Machine-learning estimates, not calculations

Crystal	System	Method	Remark	+1/0 thermodynamic level (from VBM) [eV]
polar orthorhombic HfO2	H interstitial beside a Cr interstitial	ML-predicted HSE06	shallow levels aren't counted	3.81